Surrogate-model predictions

## rhombohedral bismuth selenide (0001) covered by orthorhombic iron diphosphide (010)
ML-r2SCAN+rVV10 results
work of separation (WoS): 0.27 J m-2

## tetragonal lead chlorofluoride (001) covered by cubic silver bromide (100)
ML-r2SCAN+rVV10 results
work of separation (WoS): 0.56 J m-2